formula & theory & remark & work of separation [J m-2] \\
\hline
P63mc AlN(10-10) on Fd-3m ZnAl2O4(110) & ML-r2SCAN+rVV10 & this method failed a lab check & 2.72 \\
Pm-3m ScRh3(110) on P-3m1 PtSe2(0001) & ML-r2SCAN+rVV10 & this method failed a lab check & 2.16 \\
F-43m BP(111)B on R-3m Y2C(0001) & ML-r2SCAN+rVV10 & this method failed a lab check & 3.43 \\
Pnma CaZrO3(100) on Fm-3m KI(110) & ML-r2SCAN+rVV10 & this method failed a lab check & 0.55 \\
P63/mmc Cd(0001) on R-3m Bi2Se3(0001) & ML-r2SCAN+rVV10 & this method failed a lab check & 0.46 \\
tetragonal AgYTe₂(100)/rhombohedral Ni₃S₂(10-11) interface, coincidence cell 2 & ML-r2SCAN+rVV10 & this method failed a lab check & 0.63 \\
I4/mcm CoSn2(110) on C2/c Cu6Sn5(110) & ML-r2SCAN+rVV10 & this method failed a lab check & 1.93 \\
I-42d SiO2(101) on Fm-3m ScN(100) & ML-r2SCAN+rVV10 & this method failed a lab check & 2.02 \\
Fm-3m Pt(111) on P21/c La2Si2O7(011) & ML-r2SCAN+rVV10 & this method failed a lab check & 0.93 \\
cubic Rb₂Se(111)/tetragonal GeO₂(100) interface & ML-r2SCAN+rVV10 & this method failed a lab check & 0.36 \\
I4/mcm V5Si3(100) on Pm-3m BaSnO3(100), fit 2 & ML-r2SCAN+rVV10 & this method failed a lab check & 3.52 \\
hexagonal Ni₃N(11-21)/β-Ta₂N(0001) interface & ML-r2SCAN+rVV10 & this method failed a lab check & 5.63 \\
I-42d AgInTe2(001) on R-3m BaSiF6(10-10) & ML-r2SCAN+rVV10 & this method failed a lab check & 0.21 \\
Immm LiC(112) on Pca21 ZrO2(110) & ML-r2SCAN+rVV10 & this method failed a lab check & 1.42 \\
fcc Au(111)/tetragonal SnO₂(101) interface & ML-r2SCAN+rVV10 & this method failed a lab check & 1.13 \\
Pnma CaZrO3(001) on P-4m2 InGaSb2(100) [zincblende (110)] & ML-r2SCAN+rVV10 & this method failed a lab check & 0.83 \\